Surrogate-model predictions

## cubic diamond (C), complex of a substitutional Si impurity and Cu in an interstitial position
ML-predicted HSE06 hybrid DFT results
remark: shallow levels aren't counted
E(+/0) - E_VBM: 3.35 eV

## CaF2 in Fm-3m, complex of a substitutional As impurity at the F site and Be in an interstitial position
estimated HSE06 hybrid DFT results
remark: shallow levels aren't counted
E(5+/4+) - E_VBM: 1.84 eV

## wurtzite ZnO in P63mc, Al on Zn's site next to Nb on Zn's site
ML-HSE06 hybrid DFT results
remark: shallow levels aren't counted
E(3+/2+) - E_VBM: 1.62 eV

## monoclinic HfO2, complex of a substitutional Nb impurity at the Hf site and Cu in an interstitial position
ML-predicted HSE06 hybrid DFT results
remark: shallow levels aren't counted
E(0/2-) - E_VBM: 5.13 eV

## cubic Y2O3, complex of a substitutional C impurity at the O site and a substitutional S impurity at the O site
surrogate HSE06 hybrid DFT results
remark: shallow levels aren't counted
E(6+/4+) - E_VBM: 2.24 eV

## β-Ga2O3 in C2/m, complex of a substitutional La impurity at the Ga site and a substitutional Zn impurity at the Ga site
ML-predicted HSE06 hybrid DFT results
remark: shallow levels aren't counted
E(0/-) - E_VBM: 1.19 eV

## alpha-quartz SiO2 in P3221, complex of a substitutional I impurity at the O site and a substitutional Sb impurity at the Si site
ML-estimated HSE06 hybrid DFT results
remark: shallow levels aren't counted
E(0/-) - E_VBM: 7 eV

## 3C-SiC in F-43m, Ge on C's site next to Se on Si's site
estimated HSE06 hybrid DFT results
remark: shallow levels aren't counted
E(2+/+) - E_VBM: 1.75 eV